Estimates, from a fitted model

ML-estimated bandgap [eV]:
Ga2Fe: 0.34
LaFe0.08Cr0.92O3: 2.48
Na2MgPb3S8: 1.71
Ni0.03Co0.97S3: 1.02
Na0.6Li1.4O (Fm-3m): 5.95
Dy3LuSe6: 1.45
Si3Te2WN2O16: 3.66
MnGa2PbN5: 1.44
ZnHg3(OCl2)2: 2.79
Rb2Ce1.96Nd0.04Sb2S9: 1.79
Ga0.67Al0.33S: 2.74
Sb6WO12: 2.95
Eu2Al2Te3Mo2O19: 2.76
Sr3Sn(SbSe4)2: 0.92
In0.01Ga0.99N: 3.23
Na0.9Co0.1Cu2O2: 2.05
Cd1.95Hg0.05SnTe2S2: 1.42
Al2Ga9N11: 3.77
LiYS2: 3.60
BaTe0.17S0.83 (F-43m): 3.39
RbGe5BO12: 4.81
KSb3S5: 1.85
CdSiN2 (Pna21): 3.17
Ba8Ti3Co2Re2O21: 1.19